Surrogate-model predictions (not simulated directly).

We ran ML-r2SCAN meta-GGA on rhombohedral RuV₃Ni₂ (space group R3̄m) and found that its abs. cross section per particle volume (small sphere in water, 400–700 nm) is 8.38 μm²/μm³. We ran ML-r2SCAN meta-GGA on monoclinic NiCu₁₁Al₃Ti₃Zr₃Sr₁₂ (space group C2) and found that its abs. cross section per particle volume (small sphere in water, 400–700 nm) is 25.6 μm²/μm³. We ran ML-r2SCAN meta-GGA on tetragonal Pt₄Rh₄ZrLa (space group P4/mmm) and found that its abs. cross section per particle volume (small sphere in water, 400–700 nm) is 12.6 μm²/μm³. When monoclinic Pd₁₅Ga₂Zn₄Al₃ (space group C2/c) is calculated with ML-r2SCAN meta-GGA, the abs. cross section per particle volume (small sphere in water, 400–700 nm) is 21.2 μm²/μm³. We ran ML-r2SCAN meta-GGA on Sr2MgAu3Ga4 (space group P-4m2) and found that its abs. cross section per particle volume (small sphere in water, 400–700 nm) is 25.9 μm²/μm³. We ran ML-r2SCAN meta-GGA on monoclinic Ta₂Mg₃Sr₄ (space group C2/m) and found that its abs. cross section per particle volume (small sphere in water, 400–700 nm) is 30.0 μm²/μm³. When tetragonal Co₄ZrY₃ (space group P4/mmm) is calculated with ML-r2SCAN meta-GGA, the abs. cross section per particle volume (small sphere in water, 400–700 nm) is 12.6 μm²/μm³. When trigonal CdPtBa (space group P3m1) is calculated with ML-r²SCAN+rVV10, the abs. cross section per particle volume (small sphere in water, 400–700 nm) is 22.6 μm²/μm³. We ran ML-r2SCAN meta-GGA on triclinic Au₅Hf (space group P1) and found that its abs. cross section per particle volume (small sphere in water, 400–700 nm) is 15.3 μm²/μm³. We ran ML-r2SCAN meta-GGA on cubic Cu₃CoFe₆Zn₁₀ (space group Fm3̄m) and found that its abs. cross section per particle volume (small sphere in water, 400–700 nm) is 17.9 μm²/μm³. When monoclinic In₅Ti₃ (space group P2₁/m) is calculated with ML-r2SCAN meta-GGA, the abs. cross section per particle volume (small sphere in water, 400–700 nm) is 12.2 μm²/μm³. We ran ML-r2SCAN meta-GGA on orthorhombic AlAu₂Y (space group Pnma) and found that its abs. cross section per particle volume (small sphere in water, 400–700 nm) is 17.8 μm²/μm³. When PdNi2As2 (space group R-3m) is calculated with ML-r2SCAN meta-GGA, the abs. cross section per particle volume (small sphere in water, 400–700 nm) is 19.3 μm²/μm³. When tetragonal RhPd₆Co (space group P4/mmm) is calculated with ML-r2SCAN meta-GGA, the abs. cross section per particle volume (small sphere in water, 400–700 nm) is 13.1 μm²/μm³. We ran ML-r2SCAN meta-GGA on monoclinic Ni₆Ga₈Zn₈Ti₃Ba₄ (space group C2/m) and found that its abs. cross section per particle volume (small sphere in water, 400–700 nm) is 15.8 μm²/μm³. When orthorhombic Al₂GeSi (space group Pmmn) is calculated with ML-r2SCAN meta-GGA, the abs. cross section per particle volume (small sphere in water, 400–700 nm) is 6.38 μm²/μm³.